Estimates for ideal, clean interfaces

cubic AuZn (100)/tetragonal TaP (103); surrogate r2SCAN+rVV10; W_sep: 2.14 J m⁻²
bcc Na (110)/cubic TbNiSb (110); surrogate r2SCAN+rVV10 (remark: this method failed a lab check: work of separation); W_sep: 1.07 J m⁻²
orthorhombic Pd3Te2 (021)/trigonal La2O3 (0001); surrogate r2SCAN+rVV10 (remark: this method failed a lab check: work of separation); W_sep: 0.81 J m⁻²
Im-3m Nb(100) on I4/mcm Mo5Ge3(100); surrogate r2SCAN+rVV10; W_sep: 3.32 J m⁻²